All values below are estimates from a machine-learned model of what the named method would give, not calculations or measurements. Some random noise has been added.

This section concerns Sn(100) deposited over 2.1e14 F atoms per square centimetre on rhombohedral MoB2-type MoB2(10-14) (remark: this method has passed no lab check, and failed one on pairs that react), whose relaxed adhesion energy (work per area to split the interface, minimized over which surface keeps the impurity) in ML-estimated r2SCAN+rVV10 is 1.3 J/m².
Checked the ML-estimated HSE06 pair binding energy (neutral charge states, negative if unbound) for a single Ca atom replacing Si next to the Ge monovacancy in SiGe, ordered as zinc blende (the real alloy is random) and got about 2.82 eV.
At the ML-estimated r2SCAN+rVV10 level, the relaxed work of separation (cost per unit area of detaching the film, with the impurity on the more favourable face) for HfN(001) (rock salt structure) coated with NiAl(110), with S at 3.3 atoms per nm² at the boundary (remark: this method has passed no lab check, and failed one on pairs that react) is 1.69 J/m2.
In the ML-estimated r2SCAN description of a layer of Pd(111) on a substrate of MoO2(100) (tugarinovite structure) with 4.9 atoms/nm² of Cl sandwiched between them (remark: not checked against measurements), the relaxed work of separation (impurity left on the energetically preferred surface) is about 0.36 J/m2.
Modelling the Ir(111)/baddeleyite-type ZrO2(111) stack with an amount of C equivalent to 2/3 ML between the layers (remark: not checked against measurements) with ML-estimated r2SCAN, one finds that the separation energy per unit area (after relaxation, impurity kept on the side that minimizes the energy) is 0.5 J/m2.
ML-estimated r2SCAN+rVV10 | Ni(111) bonded to bixbyite-type Y2O3(110) with Zr at 1/3 monolayer coverage in between (remark: this method failed a lab check: a work of adhesion's change between two substrates) | film-substrate work of separation (including relaxation, with the impurity remaining on the surface where it is more stable) | 2.8 J/m2
Note that the ML-estimated HSE06 complex binding energy (sum of the two neutral formation energies minus that of the neutral pair) for substitutional C immediately neighbouring substitutional Cl in silicon is 1.16 eV.
In this work, the pair dissociation energy (energy needed to split the neutral pair into isolated neutral defects) for a vacancy on the W sublattice and a single Cr interstitial on neighbouring sites in bulk 2H-WSe2 at the ML-estimated HSE06 level is 4.73 eV.
Result for the first-neighbour pair formed by Ru on the Ga sublattice and a single Bi atom replacing As in zinc-blende GaAs, ML-estimated HSE06 level, pair binding energy (energy of the isolated neutral defects minus that of the neutral pair): about 0.4 eV.
The ML-estimated r2SCAN+rVV10 relaxed separation work for the Cu3Au(111)/ZrO2(101) (tetragonal zirconia structure) interface after the addition of Cl at 3.7 atoms per nm² (remark: this method failed a lab check: a work of adhesion's change between two substrates) is 0.63 J/m².
As for the vanadium interstitial at the interface between Sb and SiGe(110) (remark: an idealized interface), the segregation energy (energy change on moving the dopant from inside the semiconductor to its most stable interface site) with ML-estimated r2SCAN comes out at about -0.54 eV.
Estimated impurity-modified work of separation for Sb(0001)/Mo-ended cubic perovskite-type SrMoO3(001) with 0.43 ML of O between film and substrate (remark: this method has passed no lab check, and failed one on pairs that react) (ML-estimated r2SCAN+rVV10): about 0.7 J/m².
ML-estimated r2SCAN segregation energy (best interface site versus semiconductor bulk, negative values favour pile-up) for the B-on-Si substitution at the interface of Si(001) with an overlayer of V2B3 (remark: an idealized interface): -1.1 eV.
